{"formula": "Ge₄₅Ga₅S₅₀ glass", "xc": "ML-r2SCAN+D3", "remark": "a learned potential made the glass", "ΔE_form [eV/atom]": -0.21}
{"formula": "Y₃ScGe₂C", "sg": "Immm", "xc": "ML-r2SCAN meta-GGA", "elastic shear modulus [GPa]": 62}